Estimated by a model fitted to DFT

According to estimated r2SCAN+rVV10, zinc-blende aluminum antimonide (110) on orthorhombic gadolinium aluminate (001) has a work of separation (WoS) of 1.13 J m-2.
According to estimated r2SCAN+rVV10, hcp lutetium(0001) on orthorhombic BaPd(111) has a work of separation (WoS) of 2.07 J m-2.